Dy₈GePt₃S₂₀ (No. 2), at 300 K / ML-DFT-r2SCAN / isotopically pure lattice thermal conductivity: 1.64 W/(m K)
Th₂N₂Te (No. 139), at 300 K / ML-DFT-r2SCAN / isotopically pure lattice thermal conductivity: 10.7 W/(m K)
ordered Ba₀.₂₅Ca₀.₇₅F₂ (No. 82), at 300 K / ML-DFT-r2SCAN / isotopically pure lattice thermal conductivity: 1.97 W/(m K)
MnZrSe3 (P-31m), at 300 K / ML-r2SCAN+rVV10 / isotopically pure lattice thermal conductivity: 1.79 W/(m K)
Ag2ZnSnTe3Se (Cm), at 300 K / ML-r2SCAN+rVV10 / isotopically pure lattice thermal conductivity: 1.02 W/(m K)
Bi₂S₂Se (No. 166), at 300 K / ML-r2SCAN+rVV10 / isotopically pure lattice thermal conductivity: 2.57 W/(m K)
TmSc₅Zn₂N₂O₈ (No. 43), at 300 K / ML-DFT-r2SCAN / isotopically pure lattice thermal conductivity: 6.1 W/(m K)
W24N47Br (P1) / ML-DFT-r2SCAN / mean lattice thermal conductivity with one isotope of each element at 300 K by the Boltzmann equation in r2SCAN: 5.8 W/(m K)